Machine-learning estimates, not calculations

| formula | symmetry | case | method | remark | result |
|---|---|---|---|---|---|
| fluorite calcium fluoride | - | H-Mg pair (H_i–Mg_Ca) | surrogate HSE06 | - | binding energy (positive if they attract) (Mg_Ca(0) + H_i(+1) → Mg_Ca–H_i(+1)) 0.43 eV |
| 3C-silicon carbide | - | In-C pair (In_C–C_Si) | surrogate HSE06 | shallow levels aren't counted | transition level above valence band (+2/+1) 0.38 eV |
| wurtzite gallium nitride | - | S-F pair (S_N–F_N) | surrogate HSE06 | - | binding energy (positive if they attract) (Fermi level at the valence band's top) -0.79 eV |
| diamond-cubic germanium | - | H-Ba pair (H_i–Ba_Ge) | ML-estimated HSE06 | - | binding energy (positive if they attract) (Ba_Ge(0) + H_i(+1) → Ba_Ge–H_i(+1)) 1.17 eV |
| ferroelectric orthorhombic hafnium oxide | - | Cu-Li pair (Cu_i–Li_Hf) | surrogate HSE06 | - | binding energy (positive if they attract) (between neutral defects) 7.03 eV |
| α-quartz silica | - | Zn-Cd pair (Zn_Si–Cd_Si) | ML-estimated HSE06 | - | binding energy (positive if they attract) (Cd_Si(-1) + Zn_Si(0) → Cd_Si–Zn_Si(-1)) 1.56 eV |
| zinc-blende GaAs | F-43m | Ca on Ga's site next to interstitial Li | ML-predicted HSE06 | - | binding energy (positive if they attract) (Fermi level at the conduction band's bottom) 0.43 eV |
| LaAlO3 | R-3c | As migration by the interstitial mechanism, rhombohedral, charge +5 | ML-predicted HSE06 | - | migration barrier 2.9 eV |